# ML estimates for real and hypothetical materials

formula  space group  case  functional  remark  result
AgCd2AlTe4 (silver cadmium aluminum telluride)  I-42m, tetragonal  Mg_Al center, under the most favorable growth conditions for the defect  ML-r2SCAN+rVV10 with HSE06 band edges  further charges may be stable  formation energy with Fermi level in mid gap 0.2 eV
Sr2ZnN2 (strontium zinc nitride)  I4/mmm, tetragonal  C_N center  ML-HSE06  further charges may be stable  transition level above valence band (+1/0) 0.4 eV
Ba2Cu3 intermetallic  Immm, orthorhombic  copper vacancy hopping, path: the easiest  ML-r2SCAN on a learned potential's paths  -  migration barrier 0.7 eV
Ba3Ti4Zn7 intermetallic  Imm2, orthorhombic  -  ML-r2SCAN  -  plasma frequency 1.8 eV
trirutile nickel(II) antimonate  -  -  ML-r2SCANh  without LO-TO splitting  top optical phonon 812 cm⁻¹
AgGa24B7N32  P1, triclinic  temperature: 300  ML-r2SCAN  -  mean lattice thermal conductivity with one isotope of each element at 300 K by the Boltzmann equation in r2SCAN 25 W/(m K)
BaNdAlO4  I-42m  (111) surface, from the bulk band edges  ML-r2SCAN  4f levels left out  ionization potential 4.8 eV
Sc2VRe3 intermetallic  R-3m, rhombohedral  (10-11) surface  ML-r2SCAN  -  work function 2.9 eV